Formula  Space group  System  Method  Remark  Formation energy with Fermi level in mid gap [eV]
TiSnO4  Cm  Ti on Sn's site, in the growth that favours it most  ML-r2SCAN with HSE06 band edges  further charges may be stable  -0.03